Machine-learning estimates, not calculations

When the Ti-terminated Ti₂AlC(0001)–Cu₃Au(111) interface is calculated with ML-estimated r2SCAN+rVV10 (remark: this method has passed no lab check, and failed one on pairs that react), the W_sep is 4.1 J/m2.

We ran ML-estimated r2SCAN+rVV10 on Ni₃Si(110) (Pm3̄m) on a SrGa₄(101) (I4/mmm) substrate and found that its W_sep is 3.5 J/m2.

When Pd(110) (Fm3̄m) on a Co(0001) (P6₃/mmc) substrate is calculated with ML-estimated r2SCAN+rVV10, the W_sep is 3.5 J/m2.

We ran ML-estimated r2SCAN+rVV10 on Pm-3m CoAl(110) on Fm-3m Pd(111) and found that its W_sep is 4.3 J/m2.

We ran ML-estimated r2SCAN+rVV10 on Sr(101̄0) (P6₃/mmc) on a LaP(100) (Fm3̄m) substrate (remark: this method failed a lab check: work of separation) and found that its W_sep is 0.9 J/m2.

When Th(111) (Fm3̄m) on a NbPd₃(112) (I4/mmm) substrate is calculated with ML-estimated r2SCAN+rVV10, the W_sep is 3.4 J/m2.

We ran ML-estimated r2SCAN+rVV10 on NbSi₂(101̄1) (P6₂22) on an Al(110) (Fm3̄m) substrate and found that its W_sep is 2.5 J/m2.

We ran ML-estimated r2SCAN+rVV10 on Pnma PtSi(011) on P-3m1 SiTe2(10-10) and found that its W_sep is 1.2 J/m2.